Estimated by a model fitted to DFT

| Formula | Space group | System | Functional | Result |
|---|---|---|---|---|
| Al2O3 | - | Cu_Al–V_Al pair, q = -4, corundum | ML-r2SCAN | migration barrier 2.31 eV |
| GaSb | - | +1 state of Zr substituting Ga and migrating via a Ga vacancy, zinc-blende | ML-estimated r2SCAN | migration barrier 1.99 eV |
| In2O3 | Ia-3 | As hopping via vacancies, bixbyite, on In's site, paired with a vacancy of In, charge -1 | ML-r2SCAN | hopping barrier for long-range diffusion 2.61 eV |